Approximate values from a learned model for known or invented materials (not calculations)

Q: What does ML-r2SCAN+U give for Cu₁₂Al₁₆Lu₃SmO₄₈ in P1̄, #2?
A: The formation energy is -2.40 eV/atom.

Task: estimate the ML-r2SCAN result for InRbAs₂O₇ in P1̄, #2.
Answer: hole effective mass m_h* 8.9 m_0